Surrogate-model predictions

formula & method & remark & W_sep [J/m^2] \\
\hline
Pd(001) on CoSi2(110) (fluorite structure) & ML-estimated r2SCAN+rVV10 & this method has passed no lab check, and failed one on pairs that react & 4.2 \\
RuAl(110)/Si-terminated Mo3Si(110) interface & ML-estimated r2SCAN+rVV10 & this method has passed no lab check, and failed one on pairs that react & 4.2 \\
tetragonal Sr2TiO4(001)/tetragonal ZnGeAs2(100) interface & ML-estimated r2SCAN+rVV10 & - & 1.1 \\
cubic CoGa(111)/CsCl-type YbIn(111) interface & ML-estimated r2SCAN+rVV10 & - & 3 \\
hexagonal Hf3Al3C5(0001)/hexagonal Cr2AlC(10-10) interface & ML-estimated r2SCAN+rVV10 & - & 2.1 \\
hexagonal LiPd(10-11)/orthorhombic Cu2SnTe3(121) interface & ML-estimated r2SCAN+rVV10 & - & 2 \\
tetragonal TaAs(103)/monoclinic In6S7(100) interface & ML-estimated r2SCAN+rVV10 & this method failed a lab check: work of separation & 0.8 \\
trigonal SiTe2(0001)/rhombohedral RbHoO2(10-11) interface & ML-estimated r2SCAN+rVV10 & this method failed a lab check: work of separation & 0.4 \\
monoclinic TiS3(001)/triclinic HfZrO4(001) [baddeleyite (001)] interface & ML-estimated r2SCAN+rVV10 & - & 0.3 \\
tetragonal Ca4As2O(001)/orthorhombic Ba2ZnBi2(010) interface & ML-estimated r2SCAN+rVV10 & - & 0.5 \\
Fd-3m LiGa(110) on I41/amd Sn(100) & ML-estimated r2SCAN+rVV10 & - & 1.1 \\
tetragonal BaNb7O9(001)/orthorhombic SrHfO3(010) interface & ML-estimated r2SCAN+rVV10 & this method failed a lab check: work of separation & 2.6 \\
Ca(111) on V-ended V2AlC(0001) (211 MAX structure) & ML-estimated r2SCAN+rVV10 & this method has passed no lab check, and failed one on pairs that react & 2.3 \\
monoclinic TaAs2(10-1)/body-centered tetragonal In(001) interface & ML-estimated r2SCAN+rVV10 & - & 1 \\
orthorhombic PtGe(001)/tetragonal WSi2(110) interface & ML-estimated r2SCAN+rVV10 & - & 2.5 \\
cubic LuRh2(111)/trigonal La2O3(0001) interface & ML-estimated r2SCAN+rVV10 & this method failed a lab check: work of separation & 1.5 \\